# Neural-network predictions for materials that may not exist (not first-principles results)

compound; space group; system; functional; remark; result
amorphous As58Ti42 oxide; -; -; ML-r²SCAN; a learned potential made the glass; per-atom formation energy -2.30 eV/atom
scandium (Sc); No. 229; isolated Si impurity; ML-r²SCAN; -; heat of solution with respect to the pure elemental solute -1.39 eV
NiS(11-20)/trigonal La2O3(0001) junction; -; -; ML-r²SCAN+rVV10; this method failed a lab check; ideal work of separation (W_sep) 0.86 J/m^2
amorphous Ge22Sb41S37; -; -; ML-r²SCAN with HSE06's shift; "a learned potential made the glass; this method failed a lab check"; predicted optical gap E_opt from Tauc extrapolation 0.53 eV